All results below come from a machine-learned surrogate that estimates what the named method would give; none is a calculation or measurement. Some random noise has been added.

The ML-r2SCAN functional places the interfacial work of separation for an overlayer of In(101) on tetragonal zirconia-type ZrO₂(101) with 7.9 H atoms per square nanometre at the buried interface (remark: not checked against measurements) at 0.0 J/m².
At the ML-r2SCAN+rVV10 level, the work of adhesion (energy per area to part the interface into relaxed surfaces, leaving the impurity where the energy is lower) for a film of Al₃Sc(111) on C49-type TiSi₂(111) with an amount of C equivalent to 0.19 ML at the interface (remark: this method has passed no lab check, and failed one on pairs that react) is 2.4 J/m².
ML-r2SCAN+rVV10 | Nb(110) on Si-terminated La₂SiO₅(010) with Al impurities at 8.9e14 cm⁻² where the two meet (remark: this method failed a lab check: a work of adhesion's change between two substrates) | impurity-modified work of separation | about 1.32 J/m²
System: Ti(0001)/HfC(001) with 3.7e14 B atoms per square centimetre between film and substrate (remark: not checked against measurements); functional: ML-r2SCAN; relaxed adhesion energy (work per area to split the interface, minimized over which surface keeps the impurity): about 3.3 J/m².
For the relaxed separation work of Pd(001) in contact with RuO₂(101) across an interface containing 0.40 ML of H (remark: this method has passed no lab check, and failed one on pairs that react), ML-r2SCAN+rVV10 yields 2.0 J/m².
In the case of In(101) deposited over C at an areal density of 8.8 nm^-2 on NiSi₂(110) (remark: not checked against measurements), the interfacial work of separation (both surfaces relaxed, impurity retained by the one that binds it more strongly) from ML-r2SCAN is about 0.7 J/m².
According to ML-r2SCAN, the work of adhesion (energy per area to part the interface into relaxed surfaces, leaving the impurity where the energy is lower) for the interface between Bi(0001) and LaB₆(111) containing 5.9 H atoms per square nanometre (remark: not checked against measurements) equals 0.1 J/m².
